These calculated values have been blurred a little, so none is exact.

Using approximate HSE06, we find that the binding energy (positive if they attract) (between neutral defects) for Be on a lattice site complexed with Si on a lattice site in cubic diamond (C) is about 2.6 eV.
The approximate HSE06 binding energy (positive if they attract) (between neutral defects) for substitutional Mg on the Cu site complexed with substitutional Mg on the Cu site in Cu2O (Pn-3m) (remark: the host may rearrange around Mg_Cu–Mg_Cu(0)) is 1.83 eV.
At the approximate HSE06 level, the binding energy (positive if they attract) (between neutral defects) for substitutional As on the Ge site complexed with the O vacancy in rutile GeO2 is about 1.63 eV.
With exchange and correlation described by approximate HSE06, the binding energy (positive if they attract) (between neutral defects) for substitutional In on the Ga site complexed with substitutional O on the N site in GaN is about 0.81 eV.
With exchange and correlation described by approximate HSE06, the binding energy (positive if they attract) (between neutral defects) for substitutional Zn on the Ga site complexed with Li in an interstitial position in GaAs is about 1.75 eV.
For C on a lattice site complexed with Pt on a lattice site in Si, the binding energy (positive if they attract) (between neutral defects) expected from approximate HSE06 is about 0.69 eV.
Result for substitutional F on the O site complexed with substitutional Si on the Ge site in alpha-quartz GeO2 (P3121), approximate HSE06 level, binding energy (positive if they attract) (between neutral defects): about 0.91 eV.
The entry for substitutional Be on the Ga site complexed with substitutional Ca on the Ga site in β-Ga2O3 (C2/m) records the approximate HSE06 binding energy (positive if they attract) (between neutral defects) as about 0.8 eV.
The entry for substitutional Mg on the Ga site complexed with the N vacancy in GaN records the approximate HSE06 binding energy (positive if they attract) (between neutral defects) as about 3.64 eV.
